# Properties predicted by machine learning for real and hypothetical materials (not calculations)

a-Hf0.9Si0.1O2 deposited on 1L MoS2 | ML-r²SCAN with hybrid band edges (remark: a learned potential made the glass; this method failed a lab check) | electron injection barrier: 2.35 eV
a-Ta0.8Si0.2O1.37N0.15 deposited on GaSb | ML-r²SCAN with hybrid band edges (remark: a learned potential made the glass; this method failed a lab check) | electron injection barrier: 1.33 eV
a-Al0.5Zr0.5O1.5N0.17 deposited on 4H-SiC | ML-r²SCAN with hybrid band edges (remark: a learned potential made the glass; this method failed a lab check) | electron injection barrier: 0.52 eV
amorphous Mg0.8Si0.2O1.2 on InAs | ML-r²SCAN with hybrid band edges (remark: a learned potential made the glass; this method failed a lab check) | electron injection barrier: 3.42 eV
a-Zr0.6Ca0.4O1.16N0.29 deposited on 4H-SiC | ML-r²SCAN with hybrid band edges (remark: a learned potential made the glass; this method failed a lab check) | electron injection barrier: -0.04 eV
a-Mg0.5Ti0.5O1.29N0.14 deposited on InGaAs2 | ML-r²SCAN with hybrid band edges (remark: a learned potential made the glass; this method failed a lab check) | electron injection barrier: 1.89 eV
a-Nb0.7Si0.3O1.71Y0.43 deposited on GaN | ML-r²SCAN with hybrid band edges (remark: a learned potential made the glass; this method failed a lab check) | electron injection barrier: 1.15 eV
amorphous Al0.7Si0.3O1.2N0.3 on monolayer MoSe2 | ML-r²SCAN with hybrid band edges (remark: a learned potential made the glass; this method failed a lab check) | electron injection barrier: 1.76 eV
amorphous La1O0.91N0.39 on Si | ML-r²SCAN with hybrid band edges (remark: a learned potential made the glass; this method failed a lab check) | electron injection barrier: 0.70 eV
a-Al0.5B0.5O1.09N0.27 deposited on 1L MoTe2 | ML-r²SCAN with hybrid band edges (remark: a learned potential made the glass; this method failed a lab check) | electron injection barrier: 2.00 eV
a-Al0.8Sc0.2O1.5 deposited on InAs | ML-r²SCAN with hybrid band edges (remark: a learned potential made the glass; this method failed a lab check) | electron injection barrier: 3.68 eV
amorphous Zr0.8Hf0.2O1.45N0.36 on monolayer WSe2 | ML-r²SCAN with hybrid band edges (remark: a learned potential made the glass; this method failed a lab check) | electron injection barrier: 0.97 eV
a-Rh2O3 deposited on GaN | ML-r²SCAN with hybrid band edges (remark: a learned potential made the glass; this method failed a lab check) | electron injection barrier: 0.52 eV
a-Si0.8Al0.2O1.38N0.35 deposited on GaN | ML-r²SCAN with hybrid band edges (remark: a learned potential made the glass; this method failed a lab check) | electron injection barrier: 3.53 eV
a-Ca0.5Si0.5O1.09N0.27 deposited on 4H-SiC | ML-r²SCAN with hybrid band edges (remark: a learned potential made the glass; this method failed a lab check) | electron injection barrier: 1.22 eV
amorphous BaO on GaSb | ML-r²SCAN with hybrid band edges (remark: a learned potential made the glass; this method failed a lab check) | electron injection barrier: 1.24 eV
amorphous Ga0.8Zr0.2O1.6 on monolayer WS2 | ML-r²SCAN with hybrid band edges (remark: a learned potential made the glass; this method failed a lab check) | electron injection barrier: 0.27 eV
a-Zr0.9Pr0.1O2 deposited on GaN | ML-r²SCAN with hybrid band edges (remark: a learned potential made the glass; this method failed a lab check; 4f levels left out) | electron injection barrier: 1.38 eV
a-B0.8Sc0.2O1.09N0.27 deposited on GaN | ML-r²SCAN with hybrid band edges (remark: a learned potential made the glass; this method failed a lab check) | electron injection barrier: 3.57 eV
a-Ba0.5Nb0.5O1.27N0.32 deposited on Ge | ML-r²SCAN with hybrid band edges (remark: a learned potential made the glass; this method failed a lab check) | electron injection barrier: 1.96 eV
a-Hf0.9Mg0.1O1.9 deposited on 1L MoSe2 | ML-r²SCAN with hybrid band edges (remark: a learned potential made the glass; this method failed a lab check) | electron injection barrier: 2.06 eV
a-Al0.6Ca0.4O1.3 deposited on Si3Ge | ML-r²SCAN with hybrid band edges (remark: a learned potential made the glass; this method failed a lab check) | electron injection barrier: 1.99 eV
a-Ti0.6Hf0.4O2 deposited on InSb | ML-r²SCAN with hybrid band edges (remark: a learned potential made the glass; this method failed a lab check) | electron injection barrier: 2.09 eV
a-SiGeO4 deposited on 1L MoSe2 | ML-r²SCAN with hybrid band edges (remark: a learned potential made the glass; this method failed a lab check) | electron injection barrier: 1.39 eV